These calculated values have been blurred a little, so none is exact

| Formula | Symmetry | Case | Theory | Remark | Result |
|---|---|---|---|---|---|
| θ-Al2O3 | - | interstitial Zn atoms, q = 0 | approximate r2SCAN | - | migration barrier (along [0 1 0]) 0.66 eV |
| LaAlO3 | - | diffusing Na interstitials carrying total charge +1, rhombohedral | approximate r2SCAN | - | migration barrier (in all three dimensions) 1.11 eV |
| ZrO2 | P42/nmc | interstitial Li atom in charge state +1, tetragonal | approximate r2SCAN | The r2SCAN search in the smaller supercell gave a path whose top lies 1.9 eV above this path's highest saddle in that same cell; r2SCAN's barrier changed by +1.64 eV from the smaller supercell to the larger, so it may not be converged in the cell's size; With this defect the whole of the smaller supercell can distort from the tetragonal structure, and fall in r2SCAN by 0.6 eV | migration enthalpy (in all three dimensions) 1.69 eV |
| YOF | R-3m | B migration by the interstitial mechanism, rhombohedral, charge -1 | approximate r2SCAN | At the lowest form the closed shell isn't the lowest electronic state | migration barrier (within the (0 0 1) plane) 0.76 eV |
| wurtzite GaN | - | interstitial Ti atoms, q = +3, unpaired electrons: 1 | approximate r2SCAN | - | kinetic barrier to long-range diffusion (within the (0 0 1) plane) 1.82 eV |
| α-quartz SiO2 | - | interstitially diffusing H with charge -1 | approximate r2SCAN | - | migration barrier (along [0 0 1]) 0.08 eV |
| β-Ga2O3 | - | Sn_Ga–V_Ga complex [-2] | approximate r2SCAN | r2SCAN's barrier changed by -0.33 eV from the smaller supercell to the larger, so it may not be converged in the cell's size | long-range migration barrier (along [0 1 0]) 2.83 eV |
| zinc-blende ZnTe | F4̄3m | interstitial vanadium diffusion, q = 0, unpaired electrons: 3 | approximate HSE06 | The search reached its limit of time before it had tried every likely hop, so a lower path is likelier than usual; In r2SCAN, at the highest saddle, a mostly filled level lies 0.31 eV above the host's conduction edge, so with that method's gap the defect may not hold this charge there; If the spin changes on the way, to 5 unpaired electrons, the barrier in r2SCAN could be as low as 0.73 eV; If the spin changes on the way, to 5 unpaired electrons, the barrier in HSE06 could be as low as 0.82 eV | migration barrier for 3D diffusion 1.44 eV |
| ZnO | - | interstitial Pt atoms with charge 0, wurtzite | approximate HSE06 | - | migration energy (within the (0 0 1) plane) 1.5 eV |
| 3C-SiC | - | vacancy-mediated As_Si (V_Si partner) with charge 0, unpaired electrons: 1 | approximate r2SCAN | - | energy barrier for diffusion (excluding formation) (in all three dimensions) 3.78 eV |
| wurtzite AlN | - | +2 state of C_N with a neighbouring V_N | approximate HSE06 | - | hopping barrier for long-range diffusion (within the (0 0 1) plane) 3.47 eV |
| Ge | - | -1 state of Sn substituting Ge and migrating via a Ge vacancy, diamond-cubic, unpaired electrons: 1 | approximate r2SCAN | At the lowest form or the saddle a carrier is only weakly bound, and spreads over much of the supercell; The program warned of excitonic_instability at the lowest form or on the highest hop, so an electronic state may not be the lowest | migration barrier (in all three dimensions) 1.27 eV |
| La2O3 | - | He_int(0), hexagonal | approximate r2SCAN | The lowest form's or the saddle's largest moves, in the smaller cell and then in HSE06, add up to over 0.8 Å, so HSE06's value is less sure | activation energy for migration (within the (0 0 1) plane) 1.45 eV |
| GeO2 | P42/mnm | F_O with a neighbouring V_O with charge +3, rutile | approximate HSE06 | The guest and the vacancy have formal charges of one sign, so they may repel, and be kept together only by the definition | activation energy for migration (along [0 0 1]) 1.99 eV |
| WS2 | P63/mmc | S-site N with an adjacent S vacancy carrying total charge +1, bulk 2H | approximate r2SCAN | - | migration enthalpy (within the (0 0 1) plane) 3.71 eV |
| bulk 2H-MoS2 | - | As_i with charge +1, unpaired electrons: 2 | approximate r2SCAN | r2SCAN's barrier changed by -0.21 eV from the smaller supercell to the larger, so it may not be converged in the cell's size; If the spin changes on the way, to 0 unpaired electrons, the barrier in r2SCAN could be as low as 0.26 eV; If the spin changes on the way, to 0 unpaired electrons, the barrier in HSE06 could be as low as 0.18 eV | migration barrier (within the (0 0 1) plane) 0.47 eV |